Estimated by a model fitted to DFT

ML-HSE06 run on 4H-SiC, Ga on C's site next to O on C's site (remark: shallow levels aren't counted) finished: 0/-1 level below the conduction band minimum = 0.65 eV
ML-HSE06 run on rutile SnO2, Cu_Sn-P_O pair (remark: shallow levels aren't counted) finished: ε(0/-2) measured down from the conduction band edge = 0.17 eV